Throughout this document, values are a machine-learned model's estimates of what the named functional would produce, not calculations or measurements. Some random noise has been added.

For a system consisting of the nearest-neighbour configuration of S substituting for P and an interstitial Ru atom in zinc-blende GaP, the ML-estimated HSE06 binding energy (drop in energy from two distant neutral defects to one neutral pair) is 0.4 eV.
Going by ML-estimated HSE06, the complex binding energy (sum of the two neutral formation energies minus that of the neutral pair) for Cl on the Se sublattice adjacent to one Ta atom in place of a host W atom in bulk 2H-WSe2 should be 1.92 eV.
Based on ML-estimated HSE06, the pair binding energy (neutral charge states, negative if unbound) for an adsorbed S atom immediately neighbouring an extra Zn atom on the monolayer in monolayer MoS2 is estimated at 2.03 eV.
Estimated association energy (energy released on pairing, with all species neutral) for the La_Al substitutional defect paired with Bi at a site normally held by O at nearest-neighbour distance in θ-Al2O3 (ML-estimated HSE06): -0.5 eV.
The ML-estimated HSE06 defect-pair binding energy for the nearest-neighbour pair of Cd on the Ga sublattice and W occupying one Ga site in β-Ga2O3 (remark: all defects neutral) is about 2.0 eV.
The predicted defect-pair binding energy for a pair of adjacent defects in monolayer MoTe2 comprising the Re-on-Te substitution and one C atom adsorbed on the sheet (remark: all defects neutral), using ML-estimated HSE06, is 1.34 eV.
The predicted binding energy for a single Zr atom replacing Si as a nearest neighbour of one C atom in an interstitial position in Si3N4 (remark: all defects neutral), using ML-estimated HSE06, is 1.3 eV.
For La occupying one Ga site directly beside the Sb-on-Zn substitution in InGaZnO4 (P2/m), the ML-estimated HSE06 complex binding energy (sum of the two neutral formation energies minus that of the neutral pair) is 0.99 eV.
Result for the Mo_i defect paired with one vanadium atom in an interstitial position at nearest-neighbour distance in GaAs (F-43m) (remark: all defects neutral), ML-estimated HSE06 level, defect-defect binding energy: 1.46 eV.
The value we adopt for the ML-estimated HSE06 neutral-pair binding energy of the Ru-on-Ge substitution with interstitial O as its nearest neighbour in quartz-type GeO2 is 1.9 eV.
